formula  symmetry  system  functional  remark  formation energy with Fermi level in mid gap [eV]
CdP2  I4122  Te on P's site, in the growth that favours it most  ML-r²SCAN with HSE06 band edges  further charges may be stable  1.1
Sc2Se3  Fddd  N on Se's site, in the growth that favours it most  ML-r²SCAN with HSE06 band edges  further charges may be stable  1.4
SrHg₃Ti₄O₁₂ (strontium mercury titanium oxide)  R3, #146  mercury vacancy (V_{Hg}), Δμ at the growth limit of lowest defect ΔHf  ML-r²SCAN with HSE06 band edges  further charges may be stable  0.8
magnesium thioaluminate  R3̄m, #166  indium substituting for aluminum (In_{Al}), Δμ at the growth limit of lowest defect ΔHf  ML-r²SCAN+rVV10 with HSE06 band edges  further charges may be stable  0.1
AgZnAl₂Te₄ (silver zinc aluminum telluride)  I4̄, #82  promethium substituting for zinc (Pm_{Zn}), Δμ at the growth limit of lowest defect ΔHf  ML-r²SCAN+rVV10 with HSE06 band edges  further charges may be stable  2.0
cadmium arsenate  P2₁/c, #14  indium substituting for cadmium (In_{Cd}), Δμ at the growth limit of lowest defect ΔHf  ML-r²SCAN with HSE06 band edges  further charges may be stable  -0.7
Mg₁₂ScAl₂₀Bi₃Te₃₆  P1, #1  strontium substituting for bismuth (Sr_{Bi}), Δμ at the growth limit of lowest defect ΔHf  ML-r²SCAN+rVV10 with HSE06 band edges  further charges may be stable  1.6
Mg₂HgS₃ (magnesium mercury sulfide)  Fdd2, #43  nickel substituting for mercury (Ni_{Hg}), Δμ at the growth limit of lowest defect ΔHf  ML-r²SCAN with HSE06 band edges  further charges may be stable  0.6